Estimated by a model fitted to DFT

4H-SiC in P63mc, B_C-F_i complex
functional: ML-HSE06
remark: shallow levels aren't counted
ε(0/-2) referenced to the valence band edge: 2.07 eV

o-HfO2 in Pca21, nearest-neighbor pair of a manganese atom occupying a hafnium site and aluminum substituting for hafnium
functional: surrogate HSE06
binding energy (positive if they attract) (Fermi level at the host's own trapped hole's level): 0.14 eV

theta-Al2O3 in C2/m, zinc atom occupying an aluminum site next to interstitial chlorine
functional: ML-HSE06
remark: shallow levels aren't counted
energy of the +1/0 transition above the valence band top: 0.87 eV